Machine-learning estimates, not calculations

According to ML-r2SCAN, interstitial Ga atoms in charge state 0 in Ge (diamond-cubic) has an energy barrier for diffusion (excluding formation) of 0.84 eV.